* monolayer MoS2 on Ni(111): ML-r2SCAN+rVV10 with HSE06 band edges (remark: this method failed a lab check) electron Schottky barrier 0.77 eV
* Al(100)/single-layer SnSe2 junction: ML-r2SCAN+rVV10 with HSE06 band edges (remark: this method failed a lab check) electron Schottky barrier 0.29 eV
* Ti(10-11)/single-layer MoSe2 junction: ML-r2SCAN+rVV10 with HSE06 band edges (remark: this method failed a lab check) electron Schottky barrier 0.88 eV
* TiC(100)/single-layer HfSe2 junction: ML-r2SCAN+rVV10 with HSE06 band edges (remark: this method failed a lab check) electron Schottky barrier 0.24 eV
* W(110)/single-layer SnO junction: ML-r2SCAN+rVV10 with HSE06 band edges (remark: this method failed a lab check) electron Schottky barrier 1.75 eV
* monolayer InSe on Bi(0001): ML-r2SCAN+rVV10 with HSE06 band edges (remark: this method failed a lab check) electron Schottky barrier 0.26 eV
* monolayer h-BN on PtTe2: ML-r2SCAN+rVV10 with HSE06 band edges (remark: this method failed a lab check) electron Schottky barrier 3.18 eV
* Au(111)/single-layer PbI2 junction: ML-r2SCAN+rVV10 with HSE06 band edges (remark: this method failed a lab check) electron Schottky barrier 0.28 eV